Surrogate-model predictions

Crystal, Case, Method, Binding energy Eb (positive if bound) for EF at midgap [eV]
monoclinic HfO₂, complex of a substitutional Sr impurity at the Hf site and a substitutional Li impurity at the Hf site, estimated DFT-HSE06, -0.89